Neural-network predictions:

1. Mg2Ag3Au4 (space group C2/m): ML-DFT (r2SCAN) plasma frequency 7.23 eV
2. Ge2 Mg3 Si2 (space group C2/m, monoclinic): ML-DFT (r2SCAN) plasma frequency 3.37 eV
3. Ag3 Ca1 Zn2 (space group Cmcm, orthorhombic): ML-DFT (r2SCAN) plasma frequency 4.90 eV
4. Ru5 Sc2 Si2 V1 (space group P4/mbm, tetragonal): ML-DFT (r2SCAN) plasma frequency 2.46 eV
5. Ir2 La6 Pt1 (space group P-3m1, trigonal): ML-DFT (r2SCAN) plasma frequency 2.89 eV
6. Au1 Cu2 Sc3 (space group P4/mmm, tetragonal): ML-DFT (r2SCAN) plasma frequency 5.10 eV
7. C9 N6 Pd4 Sb6 Zr30 (space group P3m1, trigonal): ML-DFT (r2SCAN) plasma frequency 2.10 eV
8. Mg5 Pt4 Y9 (space group P4/mmm, tetragonal): ML-DFT (r2SCAN) plasma frequency 2.58 eV
9. Mo1 Ni5 (space group P-62m, hexagonal): ML-DFT (r2SCAN) plasma energy in r2SCAN 3.12 eV
10. Al1 Cr2 La1 Pt4 (space group R-3m, rhombohedral): ML-DFT (r2SCAN) plasma frequency 2.59 eV
11. N2 O1 Sc3 (space group Immm, orthorhombic): ML-DFT (r2SCAN) plasma frequency 5.32 eV
12. ScAl2Ge2 (space group P-3m1): ML-DFT (r2SCAN) plasma frequency 4.66 eV